Estimates, from a fitted model

# ML-estimated linear thermal expansion coefficient [10⁻⁶/K]; ML-estimated characteristic Debye temperature [kelvins]; ML-estimated average volume per atom [Å^3]; ML-estimated bulk modulus K [GPa]; ML-estimated melting point T_m [K]
ZrAlSn: 11, 351, 20, 95, 1706
LaN5Hf3: 8, 444, 13.3, 188, 2554
TiSiO₄: 4.9, 727, 10.8, 173, 1677
MnAgBi₂: 19, 127, 24, 48.2, 746
KTb(WO₄)₂: 10, 317, 13.3, 110, 1590
Sm₂O₆Si₃: 9, 454, 13.7, 103, 1726
LuIn4AgSe8: 10, 180, 27, 39.9, 1283
RbLu(WO₄)₂: 10, 292, 13.3, 108, 1543
P21/c Y(SeO3)Cl: 15, 277, 18.1, 42.9, 1126
R-3m Cs2O0.94S0.06: 28, 113, 34, 17.7, 759
CaO₂: 17, 556, 12.2, 109, 1671
Mn₀.₄₁Zn₀.₅₉O: 7.7, 436, 11.7, 137, 1832
Y₀.₉₇LuBi₀.₀₃V₂O₈: 4.6, 425, 13.2, 138, 1999
Ca₅H₀.₈₉Ge₀.₀₆Sb₃O₁₂.₈₃Cl₀.₀₄F₀.₀₉: 11, 448, 13.0, 109, 1818
Ge7.76Sn0.24Se8.1: 14, 218, 23, 34.4, 837
RbYMo₂O₈: 15, 288, 15.8, 51, 1392
BaZnGaCl₇: 23, 200, 27, 22.1, 729
Fe₅Ge₂ (P6₃cm, hexagonal): 13, 378, 12.4, 138, 1397
ZnHgF₃: 17, 248, 13.8, 76, 846
NaBaBe₂B₂O₆F: 15, 487, 11.0, 74, 1435
K₅ReO₆: 28, 289, 16.9, 43.1, 1126
Li₃Mg₃P₃N₈: 8, 800, 10.1, 131, 1585
Mn₃Nb₂O₈: 8, 462, 11.6, 150, 1733
O₀.₀₂Te₀.₉₈: 27, 151, 34, 19.4, 692